Approximate values from a learned model for real and hypothetical materials

Pd(100) contact to ML SnO by ML-r²SCAN+rVV10 with HSE06 band edges (remark: this method failed a lab check) => n-type Schottky barrier height 2.1 eV